Estimated by a model fitted to DFT

HfZrO4 [Pc], N at a site normally held by O and the O-on-Zr substitution side by side, an ordered alloy / ML-HSE06 / binding energy of the +1 complex: 2.14 eV
silicon, Cr interstitial paired with a H_i interstitial / ML-predicted HSE06 / binding energy (positive if they attract) (Cr_i(+1) + H_i(0) → Cr_i–H_i(+1)): 1.21 eV
SiGe, ordered as zinc blende (the real alloy is random), extra, interstitial Fe atom beside Sn replacing a Ge atom / ML-HSE06 / energy gain upon Sn_Ge(0) + Fe_i(+1) → Sn_Ge–Fe_i(+1): 0.09 eV
α-Al2O3, nearest-neighbor pair of a Cu_i interstitial and hafnium in place of one aluminum atom / surrogate HSE06 / binding energy (positive if they attract) (Fermi level at mid-gap): -0.07 eV